Estimates for ideal, clean interfaces

Fm-3m NiSi2(111) on R-3 ZnTiO3(0001) by ML-predicted r²SCAN+rVV10 (remark: this method failed a lab check: work of separation) => work of separation per unit area 1.13 J/m^2
titanium disilicide (010) (Cmcm) on top of erbium (10$\bar{1}$1) (P6$_{3}$/mmc) by ML-predicted r²SCAN+rVV10 => work of separation per unit area 3.47 J/m^2